Estimates, from a fitted model

For each compound: ML-estimated static dielectric constant; ML-estimated characteristic Debye temperature [K]; ML-estimated band gap [eV]; ML-estimated melting temperature [K]
Pm-3m SrSn0.49Ti0.51O3 is 46.3 528 3.35 2300
CaLi2O4Ti is 16.6 630 4.34 1700
Eu2FeO7PrSr2 is 20.1 374 1.69 2000
Dy2Te0.8Se0.2S2 is 15.7 230 1.93 1800
Mg1.8Fe0.055Ga0.165SiO4 is 7.2 741 5.65 1900
Ca4O15Sb4Sr is 15.7 534 4.52 1900
HfMgO8Ta2 is 22.0 455 4.63 2100
Eu0.6Sr0.4O is 21.9 355 1.53 2200
Nb2O7RbY is 51 393 3.60 1700
C2O7Sr2Zn is 9.4 410 5.94 1400
O8PdTe2 is 11.5 444 1.84 1200
AgIrO8W2 is 14.8 311 1.97 1400
CCl4CoGaO is 4.36 181 3.59 540
AgMgO13PSm6 is 17.3 398 3.99 1900
NbO4Pr is 19.3 391 4.52 2000
CaGe2MgO6 is 8.8 519 5.44 1700
SeF2 is 5.6 178 3.63 380
Ba2O7Pb2Zn is 18.7 287 1.97 1500
Ge2S7Sr2Zn is 9.0 288 3.27 1300
ZnNa2.8H1.2N2O8 is 6.6 349 3.99 640
F3P is 5.1 160 7.72 180
S7Si2Sr2Zn is 8.8 314 4.10 1400
CoO6SeTe is 8.5 320 3.15 1100
CuNb2O9Sr3 is 32.4 424 2.49 2000